Output of a DFT surrogate for materials that may not exist (not first-principles results).

Within ML-r2SCAN+rVV10, monoclinic ScGeS₃ (C2/m, #12) (T = 300 K) is found to have an isotopically pure lattice thermal conductivity of 7.0 W/(m K).
triclinic RbAl(SeO₄)₂ (P1̄, #2) was studied in ML-hybrid DFT (HSE06), where its estimated band gap equals 5.53 eV.